| Compound | Symmetry | System | Method | Remark | Result |
|---|---|---|---|---|---|
| In0.0625Al0.6875Ga0.25N/In0.25Al0.625Ga0.125N heterojunction grown on GaN(0001) | - | - | ML-HSE06 with spin–orbit coupling | this method failed a lab check | VBM of the first layer relative to the second layer -0.27 eV |
| K2MgB4N4H20 | I4_1/a, no. 88 | K vacancy diffusion, ion charge: 2, path: the easiest | ML-r2SCAN on a learned potential's paths | - | migration barrier 0.77 eV |